Neural-network predictions for possibly hypothetical materials

With ML-r2SCAN+rVV10, we obtain for amorphous silicon-nitrogen (87 at.% Si and 13 at.% N, 3.468 g/cc) (remark: a learned potential made the glass) a Young's modulus of 223 GPa. With ML-r2SCAN, we obtain for a neutral Sr vacancy in SrSb2O6 [P-31m] (Sr-rich) a formation energy of 13.21 eV.